Machine-learning estimates, not calculations

The Cu_Hf-H_i complex in baddeleyite-type hafnia was studied in surrogate HSE06, where its E_b (n-type limit, E_F = E_c, positive if bound) equals -0.16 eV.

K on Ti's site next to Nb on Ti's site in rutile (TiO2) was studied in surrogate HSE06, where its E_b ((K_Ti-Nb_Ti)²⁺ formed from K_Ti⁺ + Nb_Ti⁺, positive if bound) equals 0.03 eV.

Within surrogate HSE06, Al on Si's site next to interstitial C in β-Si3N4 (space group P63/m) is found to have an E_b ((Al_Si-C_i)⁺ formed from Al_Si⁻ + C_i²⁺, positive if bound) of 1.71 eV.

Within surrogate HSE06, Nb on Ga's site next to P on N's site in wurtzite GaN (space group P63mc) is found to have an E_b (E_F = E_v + E_g/2, positive if bound) of 0.14 eV.

The Hf_Al-N_i complex in θ-aluminum oxide (space group C2/m, #12) was studied in ML-predicted HSE06, where its E_b (neutral defects, positive if bound) equals 3.95 eV.

The F_O-Si_O complex in InGaZnO4 (IGZO) (space group P2/m, #10) (ordered mixed crystal) was studied in ML-estimated HSE06, where its E_b ((F_O-Si_O)³⁺ formed from F_O⁺ + Si_O²⁺, positive if bound) equals -0.32 eV.

Within ML-predicted HSE06, the Ga_C-Ga_C complex in 4H-silicon carbide (space group P6_3mc, #186) is found to have an E_b ((Ga_C-Ga_C)²⁺ formed from Ga_C⁺ + Ga_C⁺, positive if bound) of 0.84 eV.

The N_As-O_i complex in zincblende gallium arsenide was studied in ML-predicted HSE06, where its E_b (neutral defects, positive if bound) equals 0.57 eV.